# Machine-learning estimates for known or invented materials

Calculations on amorphous Si75Co25 oxynitride with 32% N with ML-r2SCAN+rVV10 (remark: a learned potential made the glass) yield a Young's modulus of 115 GPa.
With ML-r2SCAN+rVV10, we obtain for non-crystalline Si-Al-O-N (cation ratio Si:Al = 90:10, N/(N+O) = 0.23) (remark: a learned potential made the glass) a Young's modulus of 108 GPa.